Estimates from a network trained on simulations

We ran ML-PBEsol on Sr2LaInW4 [#38] and found that its shear modulus μ is 26.5 GPa.
We ran ML-r2SCAN on a learned potential's paths on O diffusion via vacancies in SmYCrInO6 [#2] (ion charge: -2, path: the easiest) and found that its migration barrier is 0.68 eV.
When rhodium(111) on lanthanum gallate (120) (orthorhombic perovskite structure) is calculated with ML-r2SCAN+rVV10 with HSE06 band edges, the n-type Schottky barrier is 2.77 eV.
We ran an ML model of a dielectric-dependent hybrid + spin-orbit coupling on the junction between strontium stannate and BiYO3 on PbZr0.25Hf0.75O3(001) (remark: this method failed a lab check) and found that its valence band discontinuity ΔE_v (positive if higher in the first layer) is -1.58 eV.
When BeCdSn2P4 [I-4] is calculated with ML-r2SCAN+rVV10, the average lattice thermal conductivity κ_L at room temperature without isotope scattering (Boltzmann transport equation, r2SCAN) is 20.4 W/(m K).
When Zr3In on GaN(0001) is calculated with ML-r2SCAN with HSE06 band edges (remark: this method failed a lab check), the n-type Schottky barrier is 0.91 eV.
When the TbCoGe (001) surface [#62] is calculated with ML-r²SCAN, the work function φ is 2.55 eV.
When the Co2NiPd6 (001) surface [#12] is calculated with ML-RPBE, the RPBE adsorption energy of C is 2.74 eV.
When 40.3Nb$_2$O$_5$–45ZrO$_2$–14.7Ta$_2$O$_5$ glass (mol%) is calculated with ML-r2SCAN with HSE06's shift (remark: a learned potential made the glass; this method failed a lab check), the estimated E_Tauc is 4.30 eV.
We ran ML-r2SCAN+U on LuHf3O7 [#11] and found that its formation energy from the elements is -3.73 eV per atom.
When InPY3 [#148] is calculated with ML-r2SCAN+U, the shear modulus μ is 31.4 GPa.
When Hf3Sc3ZnAs2Pd8 [#8] is calculated with ML-r²SCAN, the shear modulus μ is 46.6 GPa.